Surrogate-model predictions

formula	space group	system	theory	remark	result
GaN	-	Clᵢ-Cd_Ga pair	ML-predicted DFT-HSE06	shallow levels aren't counted	charge-state transition level (+1/0) referenced to the VBM 0.1 eV
θ-Al₂O₃	-	Ruᵢ migration, q = +2	estimated DFT-r2SCAN	-	migration barrier 1.11 eV
monoclinic ZrO2	P21/c	F on O's site next to Li on Zr's site	ML-predicted DFT-HSE06	shallow levels aren't counted	charge-state transition level (+1/0) referenced to the VBM 0.84 eV
Si	-	Coᵢ-P_Si pair	ML-DFT-HSE06	-	binding energy of the complex for P_Si• + Coᵢ× + e⁻ ⇌ (P_Si–Coᵢ)× (isolated defects minus complex) 0.24 eV
4H-SiC	P63mc	Be on C's site next to F on C's site	ML-DFT-HSE06	-	binding energy of the complex for neutral defects (isolated defects minus complex) 4.32 eV
ordered Hf₀.₅Zr₀.₅O₂	Pc	Zn_Hf-Mg_Hf pair, ordered mixed crystal	ML-predicted DFT-HSE06	shallow levels aren't counted	charge-state transition level (-1/-2) referenced to the VBM 1.37 eV
monoclinic HfO₂	-	Lu_Hf-Li_Hf pair	ML-predicted DFT-HSE06	shallow levels aren't counted	charge-state transition level (-1/-2) referenced to the VBM 1.42 eV